{"formula": "Al3In14Pt2O8F15", "sg": "R-3", "xc": "ML-r²SCAN shifted to the HSE06 gap", "Abbe number (νd)": 10.0}
{"formula": "MnBa3Se4", "sg": "P2/c", "xc": "ML-r²SCAN shifted to the HSE06 gap", "Abbe number (νd)": 11.6}
{"formula": "CaP2O6", "sg": "R-3", "xc": "ML-r²SCAN shifted to the HSE06 gap", "Abbe number (νd)": 84}
{"formula": "CrV2O4", "sg": "I41/a", "xc": "ML-r²SCAN with independent particles and G0W0's gap", "Abbe number (νd)": 11.3}
{"formula": "LiAg(VO3)2", "sg": "P-1", "xc": "ML-r²SCAN+U shifted to the HSE06 gap", "Abbe number (νd)": 13.4}
{"formula": "NbTaLi8O9", "sg": "P-1", "xc": "ML-r²SCAN shifted to the HSE06 gap", "Abbe number (νd)": 35.3}
{"formula": "Rb3K3Sn2O3I4", "sg": "P63", "xc": "ML-r²SCAN+rVV10 shifted to the HSE06 gap", "Abbe number (νd)": 14.2}
{"formula": "O10H10Br2ZnN2S2", "sg": "Fdd2", "xc": "ML-r²SCAN+rVV10 shifted to the HSE06 gap", "Abbe number (νd)": 47.3}
{"formula": "ordered Sr0.75Ca2.25N2", "sg": "Amm2", "xc": "ML-r²SCAN+U shifted to the HSE06 gap", "Abbe number (νd)": 8.7}
{"formula": "VTiAcO6", "sg": "P3", "xc": "ML-r²SCAN shifted to the HSE06 gap", "Abbe number (νd)": 19.8}
{"formula": "Be5H15Cl2NPW", "sg": "P-1", "xc": "ML-r²SCAN+rVV10 shifted to the HSE06 gap", "Abbe number (νd)": 28.1}
{"formula": "YCoWO6", "sg": "Pna21", "xc": "ML-r²SCAN+U shifted to the HSE06 gap", "Abbe number (νd)": 17.0}
{"formula": "Li2HgBr4", "sg": "I-42m", "xc": "ML-r²SCAN+rVV10 shifted to the HSE06 gap", "Abbe number (νd)": 19.0}
{"formula": "Li2(NO3)I", "sg": "Pnma", "xc": "ML-r²SCAN shifted to the HSE06 gap", "Abbe number (νd)": 26.3}
{"formula": "MnSn2Se2F2", "sg": "P-4m2", "xc": "ML-r²SCAN shifted to the HSE06 gap", "Abbe number (νd)": 6.3}
{"formula": "lead tetrafluoride", "sg": "P21/c", "xc": "ML-r²SCAN+rVV10 shifted to the HSE06 gap", "Abbe number (νd)": 26.5}
{"formula": "CoPbCsI5", "sg": "C2/c", "xc": "ML-r²SCAN+U+rVV10 shifted to the HSE06 gap", "Abbe number (νd)": 10.0}
{"formula": "ZnRbH3", "sg": "P63/mmc", "xc": "ML-r²SCAN with independent particles and HSE06's gap", "Abbe number (νd)": 21.9}
{"formula": "Tl5NaAt6", "sg": "C2/m", "xc": "ML-r²SCAN+rVV10 shifted to the HSE06 gap", "Abbe number (νd)": 6.8}
{"formula": "Mg2KCs2H7", "sg": "I4/mmm", "xc": "ML-r²SCAN+rVV10 shifted to the HSE06 gap", "Abbe number (νd)": 21.9}
{"formula": "LaThP2I", "sg": "P21/m", "xc": "ML-r²SCAN+rVV10 shifted to the HSE06 gap", "Abbe number (νd)": 7.2}
{"formula": "VBO4", "sg": "I-4", "xc": "ML-r²SCAN shifted to the HSE06 gap", "Abbe number (νd)": 17.4}
{"formula": "Y4Te4O26S4", "sg": "P-1", "xc": "ML-r²SCAN shifted to the HSE06 gap", "Abbe number (νd)": 39.0}
{"formula": "CeGaN2I", "sg": "P21/m", "xc": "ML-r²SCAN+rVV10 shifted to the HSE06 gap", "Abbe number (νd)": 7.8}